Formula & Space group & Case & Theory & Remark & Result \\
\hline
GaBe$_4$AsS$_4$ & I$\bar{4}$, tetragonal & - & ML-r2SCAN meta-GGA & - & electronic permittivity by r2SCAN 5.86 \\
amorphous Al34Si28B27P11 oxide & - & - & ML-r2SCAN meta-GGA & a learned potential made the glass & static dielectric constant 4.57 \\
CdZrF$_6$ & R-3, rhombohedral & - & ML-r2SCAN+U and HSE06 & - & electronic permittivity 2.11 \\
ScAgTeS & P21/c & N on S's site & ML-HSE06 hybrid DFT & further charges may be stable & transition level above valence band (0/-1) 0.00 eV \\
Ru & Fm-3m, cubic & dilute solid solution of barium & ML-r2SCAN meta-GGA & - & heat of solution from its element 5.72 eV \\
Zr$_3$Rh$_2$AuAl$_3$ & P-62m, hexagonal & - & ML-r2SCAN meta-GGA & - & shear modulus 66 GPa \\
amorphous 49.5SnO$_2$·26.8SiO$_2$·20.6ZnO·3.1Al$_2$O$_3$ & - & - & ML-r2SCAN with HSE06's shift & a learned potential made the glass; this method failed a lab check & estimated Tauc gap 3.02 eV \\
NaSb3S4 & C2/m & - & ML-optB86b-vdW & - & energy of formation -0.44 eV/atom \\